Neural-network predictions for real and hypothetical materials (not first-principles results)

| Compound | Symmetry | Case | Functional | Remark | Result |
|---|---|---|---|---|---|
| PdSe2 monolayer in contact with Au(111) | - | - | ML-r²SCAN+rVV10 | - | unrelaxed interfacial cleavage energy 0.83 J/m² |
| YVTe4 | Pmn21 | - | ML-r²SCAN+rVV10 | - | E_f -0.87 eV/atom |
| Y4Co2Pt5 | P2/m | - | ML-r²SCAN | - | plasma energy 2.81 eV |
| K4NaNbZn3OF14 | Pna2_1 | - | ML-r²SCAN | - | average electron effective mass 15.3 m0 |
| CaSnO3/SrSn0.25Ti0.75O3 heterojunction, (001) orientation, at the in-plane lattice constant of PbZr0.5Ti0.5O3 | - | - | an ML model of a dielectric-dependent hybrid+SOC | this method failed a lab check | VBO (CaSnO3 relative to SrSn0.25Ti0.75O3) -0.78 eV |
| (101)-oriented SrRuO(O2)2 surface | P4/mcc | from the bulk band edges | ML-HSE06 | - | ionization potential 7.33 eV |
| C(111) (diamond type) with a Pt(111) overlayer | - | - | ML-r²SCAN+rVV10 with HSE06 band edges | - | Schottky barrier to the conduction band 3.94 eV |
| CdAs2 | P4_12_12 | at 300 K | ML-r²SCAN+rVV10 | - | isotope-pure lattice thermal conductivity (LTC) 4.2 W/(m·K) |
| (310)-oriented ordered In0.75Ga0.25Sb surface | P-43m | - | ML-r²SCAN+rVV10 | - | surface energy σ 0.67 J/m² |
| Cu2HgSnS4 | I-42m | F on S's site, in the growth that favours it most | ML-r²SCAN with HSE06 band edges | further charges may be stable | formation energy with the Fermi level at midgap 0.88 eV |
| Cu2CdGeSe2S2 | C2 | Mg_Cu center | ML-HSE06 | further charges may be stable | (0/+) donor level above the valence band 1.21 eV |
| Lu4HfCd6Si3S12O8 | Pmm2 | - | ML-r²SCAN+rVV10 | - | isotope-pure κph at T = 300 K, averaged over directions (BTE, r2SCAN) 1.91 W/(m·K) |
| Ba6SrNi2W3O18 | P-3m1 | - | ML-HSE06 | - | predicted band gap 4.28 eV |
| Ag5RuGa6 | Cmmm | - | ML-r²SCAN | - | predicted band gap 0.00 eV |
| (210)-oriented ThZn surface | Pnma | - | ML-RPBE | - | RPBE ΔE_ads(*N) -2.03 eV |
| UAs2 | P6/mmm | - | ML-GGA-PBEsol | - | bulk modulus B 116 GPa |
| Hf2UCu6S9 | C2/m | - | ML-G0W0 with spin-orbit coupling | - | predicted band gap 1.12 eV |
| HfB2 on ZnTe(001) | - | - | ML-r²SCAN | - | interfacial energy 1.96 J/m² |
| CaNiAgF7 | P1 | - | ML-r²SCAN | - | average electron effective mass 6.9 m0 |
| PtAg2Au4 | C2/m | - | ML-r²SCAN | - | ρ(300 K) 4.63 μΩ-cm |
| (010)-oriented Zr2TiO6 surface | P-1 | from the bulk band edges | ML-HSE06 | - | ionization potential 8.36 eV |
| AgSmF4 | Pnma | - | ML-r²SCAN | - | bulk modulus B 90 GPa |
| CoZrBr6 | P2/m | - | ML-r²SCAN+U and HSE06 | - | optical dielectric constant 3.94 |
| GaSnTaO6 | P-31c | - | ML-r²SCAN | - | average electron effective mass 0.53 m0 |